{"compound": "tetragonal germanium", "space_group": "No. 141", "system": "dilute Ga impurity", "method": "ML-DFT-r2SCAN", "E_sol relative to the pure solute element [eV]": 0.08}
{"compound": "orthorhombic NdSbSe", "space_group": "No. 62", "method": "ML-r²SCAN+rVV10", "remark": "without LO-TO splitting", "highest optical phonon frequency at Γ [cm-1]": 186}